Estimated by a model fitted to DFT

ML-r²SCAN+rVV10 gives CoSn (202̄1) on top of VNi₃ (101) an ideal work of separation of 3.93 J m⁻².
ML-r²SCAN+rVV10 gives Pm-3m TiIr3(111) on P6422 TaSi2(0001) an ideal work of separation of 5.58 J m⁻².
ML-r²SCAN+rVV10 gives Co₂MnSi (111) on top of CoSi₂ (110) an ideal work of separation of 4.47 J m⁻².
ML-r²SCAN+rVV10 predicts that P63/mmc RhTe(10-10) on R-3c GaF3(10-14) (remark: this method failed a lab check: work of separation) has an ideal work of separation of 0.37 J m⁻².
ML-r²SCAN+rVV10 predicts that InBi (102) on top of α-W (110) has an ideal work of separation of 2.48 J m⁻².
ML-r²SCAN+rVV10 gives InTe (100) on top of FeNi₃ (100) an ideal work of separation of 2.06 J m⁻².
ML-r²SCAN+rVV10 gives TaO₂ (100) on top of Al₄C₃ (0001) (remark: this method failed a lab check: work of separation) an ideal work of separation of 1.07 J m⁻².
ML-r²SCAN+rVV10 predicts that GaSb (100) on top of Cu₂ZnSiTe₄ (001) has an ideal work of separation of 1.34 J m⁻².
ML-r²SCAN+rVV10 predicts that VP (101̄0) on top of TiC (100) has an ideal work of separation of 2.59 J m⁻².
ML-r²SCAN+rVV10 predicts that Cu (111) on top of InVO₄ (010) (remark: this method failed a lab check: work of separation) has an ideal work of separation of 1.09 J m⁻².
ML-r²SCAN+rVV10 predicts that R-3m HgIn(10-14) on Fdd2 Ba3P4(010) (remark: this method failed a lab check: work of separation) has an ideal work of separation of 1 J m⁻².
ML-r²SCAN+rVV10 gives the Na (110)–MoSi₂ (001) (molybdenum disilicide structure) interface (remark: this method has passed no lab check, and failed one on pairs that react) an ideal work of separation of 1.45 J m⁻².
ML-r²SCAN+rVV10 predicts that TaB₂ (0001) on top of Mg₄Ta₂O₉ (0001) (remark: this method failed a lab check: work of separation) has an ideal work of separation of 2.24 J m⁻².
ML-r²SCAN+rVV10 gives Ti₅Se₄ (110) on top of AlInN₂ (010) [wurtzite (10-10)] (remark: this method failed a lab check: work of separation) an ideal work of separation of 1.5 J m⁻².
ML-r²SCAN+rVV10 gives SrAs (101̄0) on top of CaSe (100) an ideal work of separation of 0.72 J m⁻².
ML-r²SCAN+rVV10 gives InPS₄ (100) on top of monoclinic Ga₂O₃ (100) an ideal work of separation of 0.25 J m⁻².